1. Sc(0001) in contact with LiGaO$_{2}$(100): ML-r2SCAN+rVV10 (remark: this method failed a lab check) work of separation 3.69 J m⁻²
2. Co(0001) in contact with MgGa$_{2}$O$_{4}$(001): ML-r2SCAN+rVV10 (remark: this method failed a lab check) work of separation 1.04 J m⁻²
3. Al(111) in contact with ZrN(110): ML-r2SCAN+rVV10 (remark: this method failed a lab check) work of separation 2.74 J m⁻²
4. NiAl(110) in contact with N-terminated MoN(11$\bar{2}$0): ML-r2SCAN+rVV10 (remark: this method failed a lab check) work of separation 1.78 J m⁻²
5. Sc(0001) in contact with Mo$_{2}$C(101): ML-r2SCAN+rVV10 (remark: this method failed a lab check) work of separation 4.29 J m⁻²
6. Ni(001) in contact with SrO(110): ML-r2SCAN+rVV10 (remark: this method failed a lab check) work of separation 1.74 J m⁻²
7. Ni(111) in contact with V-terminated V$_{3}$Si(111): ML-r2SCAN+rVV10 (remark: this method failed a lab check) work of separation 4.47 J m⁻²
8. Os(0001) on SrMoO4(001) (scheelite structure): ML-r2SCAN+rVV10 (remark: this method failed a lab check) work of separation 0.97 J m⁻²
9. NiAl(110) on TaB(111) (CrB structure): ML-r2SCAN+rVV10 (remark: this method failed a lab check) work of separation 3.78 J m⁻²
10. Nb(110) in contact with LaPO$_{4}$(001): ML-r2SCAN+rVV10 (remark: this method failed a lab check) work of separation 1.20 J m⁻²
11. W(110) on B-ended ScB2(11−21) (aluminium diboride structure): ML-r2SCAN+rVV10 (remark: this method failed a lab check) work of separation 5.37 J m⁻²
12. Cu$_{3}$Au(111) in contact with SrO(001): ML-r2SCAN+rVV10 (remark: this method failed a lab check) work of separation 0.88 J m⁻²
13. TiN(001) in contact with Nb-terminated Nb$_{2}$AlC(0001): ML-r2SCAN+rVV10 (remark: this method failed a lab check) work of separation 2.98 J m⁻²
14. Co(0001) in contact with Ti-terminated Ti$_{2}$AlC(0001): ML-r2SCAN+rVV10 (remark: this method failed a lab check) work of separation 5.10 J m⁻²
15. Au(001) in contact with YTaO$_{4}$(010): ML-r2SCAN+rVV10 (remark: this method failed a lab check) work of separation 0.54 J m⁻²
16. Bi(0001) in contact with WO$_{2}$(111): ML-r2SCAN+rVV10 (remark: this method failed a lab check) work of separation 0.63 J m⁻²
17. Fe(110) on CaZrO3(001) (orthorhombic perovskite structure): ML-r2SCAN+rVV10 (remark: this method failed a lab check) work of separation 1.75 J m⁻²
18. Sr(111) in contact with α-cristobalite-structured SiO$_{2}$(111): ML-r2SCAN+rVV10 (remark: this method failed a lab check) work of separation 1.57 J m⁻²
19. CoAl(110) in contact with LiNbO$_{3}$(11$\bar{2}$0): ML-r2SCAN+rVV10 (remark: this method failed a lab check) work of separation 1.38 J m⁻²
20. Ru(0001) in contact with KBr(110): ML-r2SCAN+rVV10 (remark: this method failed a lab check) work of separation 0.58 J m⁻²
21. Cu$_{3}$Au(111) in contact with VC(001): ML-r2SCAN+rVV10 (remark: this method failed a lab check) work of separation 2.14 J m⁻²
22. CuAu(101) on ZrO2(−111) (baddeleyite structure): ML-r2SCAN+rVV10 (remark: this method failed a lab check) work of separation 0.89 J m⁻²
23. Ag(001) in contact with Ti-terminated Ti$_{2}$SnC(0001): ML-r2SCAN+rVV10 (remark: this method failed a lab check) work of separation 3.27 J m⁻²
24. Pb(001) on Pd2Si(0001) (Fe2P structure): ML-r2SCAN+rVV10 (remark: this method failed a lab check) work of separation 1.68 J m⁻²
25. Re(0001) in contact with GaN(11$\bar{2}$0): ML-r2SCAN+rVV10 (remark: this method failed a lab check) work of separation 2.41 J m⁻²
26. Pb(001) in contact with TiSi(110): ML-r2SCAN+rVV10 (remark: this method failed a lab check) work of separation 1.15 J m⁻²
27. Y(0001) in contact with rutile-structured TiO$_{2}$(101): ML-r2SCAN+rVV10 (remark: this method failed a lab check) work of separation 3.19 J m⁻²
28. Pb(111) in contact with YB$_{2}$(10$\bar{1}$1): ML-r2SCAN+rVV10 (remark: this method failed a lab check) work of separation 1.48 J m⁻²
29. In(101) in contact with MoO$_{2}$(100): ML-r2SCAN+rVV10 (remark: this method failed a lab check) work of separation 0.90 J m⁻²
30. Pd(001) in contact with B-terminated W$_{2}$B(001): ML-r2SCAN+rVV10 (remark: this method failed a lab check) work of separation 4.43 J m⁻²
31. Nb(110) on CoSi(110) (FeSi structure): ML-r2SCAN+rVV10 (remark: this method failed a lab check) work of separation 4.10 J m⁻²
32. Cr(110) in contact with Ta$_{2}$B(101): ML-r2SCAN+rVV10 (remark: this method failed a lab check) work of separation 4.35 J m⁻²